# A fitted model's guesses for possibly hypothetical materials (not simulated directly)

With ML-r²SCAN+rVV10 and r²SCAN, we obtain for InGa2AlO6 (space group Cm, no. 8) an electron Frohlich coupling of 1.32.

Calculations on Na2CuO2 (space group Immm, no. 71) with ML-r2SCAN yield an isochoric specific heat at 298 K of 0.731 J/(g K).